Task: estimate the ML-HSE06 with spin-orbit coupling result for 2H-NaTaS2.
Answer: predicted bandgap 1.07 eV

Task: estimate the ML-r2SCAN result for Cu1 La1 Zn4 (space group No. 187).
Answer: bulk modulus B0 89 GPa

Q: What does ML-HSE06 give for K2 O2 S1 Ti1 (space group No. 15)?
A: The predicted bandgap is 3.81 eV.

Task: estimate the ML-r²SCAN+rVV10 with HSE06 band edges result for WSSe monolayer (S side down) on a Ti3C2Cl2 electrode (remark: this method failed a lab check).
Answer: electron barrier height 0.62 eV